crystal, space group, theory, interband part of Im ε(ω) at a photon energy of 2 eV
OPd12Sc3, P4/mmm, ML-DFT (r2SCAN), 21.1
BaCuIn3, I4mm, ML-DFT (r2SCAN), 15.6
RaZrNi2Sb2, P63/mmc, ML-DFT (r2SCAN), 12.4
GeMn2Ni3, I41/amd, ML-DFT (r2SCAN), 20.6
Bi4FeIn7, C2/m, ML-r2SCAN+rVV10, 30.7
Si2Ti3, C2/c, ML-DFT (r2SCAN), 18.9
P3S2SeY6, C2/m, ML-DFT (r2SCAN), 0.78
As2BiGa4Mg5Np, R3, ML-DFT (r2SCAN), 19.3
CdZn2InO4, I-42m, ML-DFT (r2SCAN), 0.524
Ag2Mg4Sr3, C2/m, ML-DFT (r2SCAN), 7.3
Rh4Zn3In, R-3m, ML-DFT (r2SCAN), 15.5
Y4IrGa3, Pmm2, ML-DFT (r2SCAN), 14.6
SrF3Sb4, P4/mmm, ML-DFT (r2SCAN), 8.6
CoGaPtSc, F-43m, ML-DFT (r2SCAN), 18.9
As5Sc5Si, C2/m, ML-r2SCAN+rVV10, 12.9
Ca6Rh2Au, Immm, ML-DFT (r2SCAN), 12.7
Ag3Y2Zn, Pmm2, ML-DFT (r2SCAN), 8.7
MgSc2Te, Amm2, ML-DFT (r2SCAN), 13.3
Ag2Br3Ir2, Amm2, ML-DFT (r2SCAN), 6.36
Eu2GeMo3, Pmm2, ML-DFT (r2SCAN), 22.3
Ga5La2Mo, Cmcm, ML-DFT (r2SCAN), 24.0
LiRhSn4, P4132, ML-DFT (r2SCAN), 31.2
Ga6Rh4Si2Y3, Amm2, ML-DFT (r2SCAN), 15.4
Au4ZnHf, P2/m, ML-DFT (r2SCAN), 17.0